# Learned estimates of DFT results for possibly hypothetical materials

ML-HSE06 hybrid DFT gives Na2Li2SiGeSb4 (#8) an estimated band gap of 0.09 eV.
ML-r2SCAN meta-GGA predicts that MgZn2O3 (#160) (temperature: 300) has an average LTC at 300 K excluding isotope scattering, from r2SCAN Boltzmann transport calculations of 38 W/m-K.